Read every value below as a machine-learned estimate of what the stated method would give, not as a calculation or measurement. Some random noise has been added.

We report the ML-estimated r²SCAN+rVV10 relaxed separation work for the interface between Pt(001) and Pd-ended PdCoO2(0001) containing oxygen at a dose of 1.1e15 cm^-2 (remark: this method has passed no lab check, and failed one on pairs that react) as 2.67 J/m^2.
The predicted work of separation (relaxed, with the impurity staying on whichever surface gives the lower energy) for the Fe(110)/PtCoO2(11-20) boundary decorated with 8.7e14 atoms/cm² of magnesium (remark: not checked against measurements), using ML-estimated r2SCAN, is 2.40 J/m^2.
If ML-estimated r2SCAN is used for a layer of Sn(100) on a substrate of TiN(001) with a sheet density of 2.2e14 oxygen atoms per cm² sandwiched between them (remark: not checked against measurements), the resulting relaxed film-substrate work of separation is 0.5 J/m^2.
Result for N on Si's site next to interstitial Co in zinc-blende SiGe (F-43m, an ordered alloy), ML-estimated HSE06 level, binding energy (positive if they attract) (between neutral defects): about 1.7 eV.
Within the ML-estimated HSE06 approximation, the incremental interstitial binding energy for one hydrogen atom in an interstitial position trapped by the vacancy-dopant cluster Zn3V in diamond cubic elemental silicon (Fd-3m) (remark: all defects neutral) takes the value 2.67 eV.
For substitutional arsenic on the Ge site at the interface that Ge(111) forms with Tl (hcp) (remark: an idealized interface), we find the ML-estimated r2SCAN segregation energy (final minus initial energy as the dopant leaves the semiconductor interior for the best interface site) to be -1.4 eV.
For reference, the ML-estimated HSE06 full dissociation energy (cost of separating the cluster into a vacancy and individual dopants, all neutral) for a vacancy with two Bi and two Mg on neighbouring lattice sites in α-Ge is about 5.7 eV.
The ML-estimated r2SCAN work of separation after relaxation for an overlayer of Be(0001) on Ti-ended TiB2(0001) with sulfur at 12.6 atoms per nm² at the buried interface (remark: not checked against measurements) is about 0.63 J/m^2.
The ML-estimated r2SCAN data give the bulk-to-interface transfer energy (dopant energy at the best interface site minus that in the semiconductor) for an interface between Gd3Si5 and SiGe(001) containing an extra aluminum atom between lattice sites (remark: an idealized interface) as about -3.4 eV.
Q: What is the ML-estimated r2SCAN impurity-modified work of separation for Pb(111) on NbB(010) with a sheet density of 1.0e15 carbon atoms per cm² where the two meet (remark: not checked against measurements)? A: about 0.32 J/m^2.
Entry for germanium substituting for Si at the Si(111) face beneath a layer of Ti5Sn3 (relaxed from COD 1541129) (remark: an idealized interface): ML-estimated r2SCAN best-site segregation energy = -0.2 eV.
The predicted E_bind (> 0 is attractive) for neutral pair from neutral constituents for Pd on Ge's site next to interstitial Cu in diamond-cubic Ge (Fd-3m), using ML-estimated HSE06, is 1.5 eV.
For one vanadium atom in an interstitial position at the interface of Si(110) with an overlayer of Zr3Au (relaxed from COD 1510331) (remark: an idealized interface), the bulk-to-interface segregation energy at the ML-estimated r2SCAN level of theory is about -2.4 eV.
ML-estimated HSE06 predicts the binding energy (positive if they attract) (between neutral defects) for a pair made of C incorporated on the N sublattice and Nb incorporated on the B sublattice (C_{N}–Nb_{B}) in BN (F-43m) to be about 4.6 eV.
Within ML-estimated HSE06, the binding energy (neutral pair from neutral constituents, energy released on pairing) for P on Ge's site next to Sc on Si's site in zinc-blende SiGe (F-43m, an ordered alloy) comes to 2.0 eV.
